These calculated values have been blurred a little, so none is exact.

What does approximate r2SCAN meta-GGA give for the upper limit of the migration energy for three-dimensional diffusion of H hopping between interstitial positions in C54 titanium disilicide (Fddd, orthorhombic)? about 0.70 eV.
In approximate HSE06 hybrid DFT, the Eb (neutral defects, energy released on pairing) associated with Sc substituting for Al neighboring Si substituting for Al in wurtzite aluminium nitride (P6₃mc, hexagonal) is about 0.7 eV.
The value we adopt for the approximate r2SCAN meta-GGA energy barrier for three-dimensional migration of P hopping between interstitial positions in bixbyite diindium trioxide (Ia3̄, cubic, net charge +5) (remark: r2SCAN's barrier changed by -0.57 eV from the smaller supercell to the larger, so it may not be converged in the cell's size) is 2.15 eV.
What does approximate r2SCAN meta-GGA give for the relative energy of the most stable configuration found at 4.65 Å separation (q = 0, closest pair set to zero) of N substituting for O neighboring Si substituting for Sc in bixbyite scandium sesquioxide? about 0.5 eV.
Evaluating the trap level Et − Ev (0/2-) for P on Te's site next to interstitial H in ZnTe (F-43m) with approximate HSE06 hybrid DFT gives about 1.65 eV.
For the E_form(vacancy) for Mg migration by the vacancy mechanism in Al (Fm-3m, fcc, on Al's site, paired with a vacancy of Al), the approximate r2SCAN meta-GGA value is 0.52 eV.
For reference, the approximate r2SCAN meta-GGA relative energy of the most stable configuration found at 5.67 Å separation (q = 0, closest pair set to zero) for Se on As's site next to Si on As's site in zinc-blende GaAs (F-43m) is 0.16 eV.
We consider Si hopping between interstitial positions in bulk 2H-tungsten(IV) selenide (P6₃/mmc, hexagonal, doubly positive), for which the approximate r2SCAN meta-GGA upper limit of the migration energy for three-dimensional diffusion is 2.32 eV.
What does approximate r2SCAN meta-GGA give for the Ea for diffusion of Mn migration by the vacancy mechanism in Nb (Im-3m, bcc, on Nb's site, paired with a vacancy of Nb)? 3.5 eV.
For the energy change on moving the impurity from bulk silicon to the interface of Br_i at the Si₀.₅Ge₀.₅/Si(110) heterointerface (0.6×10¹⁴/cm²) (remark: another sort of site lies lower; the alloy is an ordered stand-in), approximate r2SCAN meta-GGA yields -0.25 eV.
